Surrogate-model predictions

crystal	method	interfacial work of separation [J/m^2]
hexagonal HfB2(11-20)/body-centered cubic W(110) junction	ML-predicted r2SCAN+rVV10	5.03